Approximate values from a learned model for materials that may not exist:

When Hf6Al17SbPt12 in Fm-3m is calculated with ML-r2SCAN (remark: without LO-TO splitting), the maximum zone-center phonon frequency (no LO-TO splitting) is 391 cm⁻¹. When trigonal Pb2GeTe3 in P3m1 is calculated with ML-r²SCAN+rVV10 (remark: without LO-TO splitting), the maximum zone-center phonon frequency (no LO-TO splitting) is 143 cm⁻¹.